Surrogate-model predictions

Within ML-estimated r2SCAN+rVV10, P4/mmm NbIr(110) grown on C2/m Ga4GeO8(20-1) (remark: this method failed a lab check: work of separation) is found to have an ideal work of separation of 1.38 J m-2.

the TiSi2(001) (C49 type)/CuPd(110) interface was studied in ML-estimated r2SCAN+rVV10 (remark: this method has passed no lab check, and failed one on pairs that react), where its ideal work of separation equals 3.7 J m-2.

Within ML-estimated r2SCAN+rVV10, P4/mmm FePd(101) on P42/mmc PtS(100) (remark: this method failed a lab check: work of separation) is found to have an ideal work of separation of 2.26 J m-2.

Within ML-estimated r2SCAN+rVV10, P-62m TaN(10-11) on P4/nmm CuMnAs(001) is found to have an ideal work of separation of 2.7 J m-2.

Within ML-estimated r2SCAN+rVV10, I-4 ZnAl2Se4(100) grown on P4/nmm SnO(001) is found to have an ideal work of separation of 0.23 J m-2.

I41md NbP(001) grown on R-3 Y6WO12(01-12) was studied in ML-estimated r2SCAN+rVV10 (remark: this method failed a lab check: work of separation), where its ideal work of separation equals 2.05 J m-2.

P63/mmc Re(10-10) grown on R-3m Pt3Te4(0001) was studied in ML-estimated r2SCAN+rVV10, where its ideal work of separation equals 2.06 J m-2.

the TaN-terminated ε-Fe2N-type Ta2N(10−11)/La(111) interface was studied in ML-estimated r2SCAN+rVV10 (remark: this method has passed no lab check, and failed one on pairs that react), where its ideal work of separation equals 2.69 J m-2.